Formula; Symmetry; Case; Theory; Remark; Result
F-43m BeS(110) on Pm-3m KMgF3(100); -; -; ML-r2SCAN+rVV10; this method failed a lab check; work of separation 0.40 J/m²
calcium palladium copper germanide (Ca2Pd3CuGe4); #115; (001) slab; ML-r2SCAN meta-GGA; -; surface energy 1.12 J/m2
a-TiO2–PbO (76 mol% TiO2, 24 mol% PbO); -; -; ML-r2SCAN with HSE06's shift; "a learned potential made the glass; this method failed a lab check"; estimated Tauc gap 3.68 eV
C6H12O; #7; H_{i} defect, under the most favorable growth conditions for the defect; ML-r2SCAN with HSE06 band edges; further charges may be stable; formation energy with Fermi level in mid gap 1.74 eV
DyTaTe2O10; #2; temperature: 300; ML-r2SCAN+D4; -; mean lattice thermal conductivity with one isotope of each element at 300 K by the Boltzmann equation in r2SCAN 7.1 W/(m K)
a-TiO2–ZrO2–Ta2O5 (48 mol% TiO2, 37.7 mol% ZrO2, 14.3 mol% Ta2O5); -; -; ML-r2SCAN meta-GGA; a learned potential made the glass; static dielectric constant 24.5
RuAl(110) on Al2O3(0001) (corundum structure); -; -; ML-r2SCAN+rVV10 with HSE06 band edges; -; electron barrier 5.08 eV
Mn2Zn8Sb3IrRh; Pmc21; (010) surface; ML-r2SCAN meta-GGA; -; work function 4.35 eV
a-SiO2–Al2O3–CaO–B2O3 (67.1 mol% SiO2, 10.6 mol% Al2O3, 15.3 mol% CaO, 7.1 mol% B2O3); -; -; ML-r2SCAN+rVV10; a learned potential made the glass; density 2.42 g/cm³
crystalline IrRu on amorphous ZrO2; -; -; ML-r2SCAN meta-GGA; "a learned potential made the glass; this method failed a lab check"; effective work function 4.76 eV
Rb4Sr2ZrNbO7P; #1; -; ML-r2SCAN meta-GGA; -; electronic permittivity by r2SCAN 3.46
Bi2ZnO4; C2/m; at 300 K; ML-r2SCAN meta-GGA; -; isotopically pure lattice thermal conductivity 2.41 W/(m K)
intermetallic Sr4PtIr2; #12; -; ML-r2SCAN meta-GGA; -; plasma frequency 2.37 eV
silver calcium gallium fluoride (Ag2CaGaF7); #74; Ga and Ca on each other's sites, charge: 0; ML-r2SCAN meta-GGA; -; energy to exchange two nearby atoms 1.01 eV
ScS (100) (Fm-3m)/InS (100) (Pnnm) interface; -; -; ML-r2SCAN+rVV10 with HSE06 band edges; this method failed a lab check; electron barrier 0.03 eV
normal spinel MnGa2O4; -; 300 K; ML-r2SCAN+U; -; isotopically pure lattice thermal conductivity 16.5 W/(m K)
iron cobalt scandium sulfide (FeCo2ScS6); #146; -; ML-r2SCAN+U; -; energy of formation -0.78 eV/atom
amorphous Te73H27 at 2.136 g/cm³; -; -; ML-r2SCAN+rVV10; a learned potential made the glass; Young's modulus 27.0 GPa
KSiTe; #150; K_{Te} defect; ML-r2SCAN with HSE06 band edges; further charges may be stable; transition level above valence band (+1/0) 0.96 eV
Si0.125Ge0.875/In0.125Ga0.875As heterojunction on Si0.25Ge0.75(001); -; -; ML-HSE06 + spin-orbit coupling; this method failed a lab check; hole barrier from the first layer into the second 0.38 eV
Mg9Nb4TeO22; #143; Tc_{O} defect; ML-DD-RSH-CAM; further charges may be stable; transition level above valence band (+1/0) 4.63 eV
strontium arsenide (Sr3As2); #167; B_{As} defect, under the most favorable growth conditions for the defect; ML-r2SCAN+rVV10 with HSE06 band edges; further charges may be stable; formation energy with Fermi level in mid gap 3.13 eV
hafnium bismuth arsenide (Hf2BiAs); #160; -; ML-r2SCAN meta-GGA; -; estimated band gap 0.00 eV
La2ScGeC; #123; -; ML-r2SCAN meta-GGA; -; estimated band gap 0.00 eV
intermetallic HfTiCuZn; #216; -; ML-r2SCAN meta-GGA; -; plasma frequency 2.81 eV
La3Sc4Ti4Sn; P63/mmc; -; ML-r2SCAN meta-GGA; -; energy of formation -0.05 eV/atom
Rb2K2ZrTe4; P4/nmm; -; ML-r2SCAN meta-GGA; -; energy of formation -1.26 eV/atom
a-SiO2–Al2O3–TiO2 (59 mol% SiO2, 15.6 mol% Al2O3, 25.4 mol% TiO2); -; -; ML-r2SCAN with HSE06's shift; "a learned potential made the glass; this method failed a lab check"; estimated Tauc gap 4.55 eV
a-Si0.72La0.14Ca0.14O1.3N0.33; -; -; ML-r2SCAN with HSE06's shift; "a learned potential made the glass; this method failed a lab check"; estimated Tauc gap 5.45 eV
intermetallic TaNb2Zn; #123; -; ML-r2SCAN meta-GGA; -; plasma frequency 5.11 eV
Ir (001)/Li2SiO3 (100) (lithium metasilicate structure) interface; -; -; ML-r2SCAN+rVV10; this method failed a lab check; work of separation 0.75 J/m²
scandium chromium oxide (Sc2Cr3O12); #42; -; ML-r2SCAN+rVV10; -; hole mass 9.2 m_e